- amorphous Ni68Si21Nb11: ML-DFT (r2SCAN) (remark: a learned potential made the glass) mean number of nearest neighbours 12.2
- Co1 F8 H8 N8 S4 (Pmmn, no. 59): ML-r2SCAN+rVV10 stiffness coefficient c44 10.2 GPa